compound & space group & method & longitudinal wave velocity [km/s] \\
\hline
tetragonal Hf$_9$TaBN$_8$ & No. 99 & ML-r2SCAN & 5.91 \\